Estimates, from a fitted model

# ML-estimated Debye θ [K]; ML-estimated thermal conductivity [W m⁻¹ K⁻¹]; ML-estimated bulk modulus [gigapascals]; ML-estimated modulus of elasticity [GPa]; ML-estimated highest optical mode frequency [cm-1]
BaTi<sub>0.9</sub>Mn<sub>0.1</sub>O<sub>3</sub>, 419 2.63 130 180 660
S<sub>8</sub>SnTi<sub>6</sub>, 400 1.71 80 120 390
PbRh2 [Fm-3m], 210 9.6 160 130 210
Ni4Sb2.44Si9.56, 424 32.3 120 150 410
CCo<sub>6</sub>Ni<sub>6</sub>, 425 30.6 220 210 460
CeRu4P11.4As0.6, 556 9.6 160 250 500
IKLuNdO<sub>3</sub>, 251 1.93 55 74 590
MnRu<sub>4</sub>Sb<sub>12</sub>, 261 3.14 100 130 250
CaMgPd, 261 55 55 59 250
Fe<sub>3</sub>Ge<sub>12</sub>Pr<sub>5</sub>Zn<sub>6</sub>, 312 10.4 90 120 280
Ta0.53Mo0.47B2, 676 53 300 503 850
BeAs2, 417 22.0 71 120 540
LaCu<sub>0.9215</sub>Ag<sub>0.0485</sub>Sb<sub>2</sub>, 235 17.2 73 78 160
AuPS, 187 2.89 44 51 540
Bi<sub>6</sub>Cr<sub>6</sub>Lu, 195 3.07 63 72 230
Zr<sub>2</sub>Ni<sub>0.91</sub>Fe<sub>0.09</sub>, 227 6.4 110 73 220